Machine-learning estimates, not calculations

- α-gallium(III) nitride, H(i)-Be(Ga) complex: ML-predicted HSE06 hybrid DFT E_bind for neutral pair from neutral constituents (> 0 is attractive) 4.43 eV
- α-quartz silicon dioxide, Y(Si)-P(Si) complex: estimated HSE06 hybrid DFT E_bind for P(Si) (q = +1) + Y(Si) (q = 0) -> (P(Si)–Y(Si)) (q = +1) (> 0 is attractive) 0.85 eV
- 4H-silicon carbide (P6_3mc), V(Si)-Zn(C) complex: ML-HSE06 hybrid DFT E_bind for Zn(C) (q = -1) + V(Si) (q = -1) -> (Zn(C)–V(Si)) (q = -2) (> 0 is attractive) 3.2 eV
- ordered Hf0.5Zr0.5O2 (Pc), Na(i)-Br(O) complex, ordered alloy phase: ML-estimated HSE06 hybrid DFT E_bind for Fermi energy at mid-gap (> 0 is attractive) 0 eV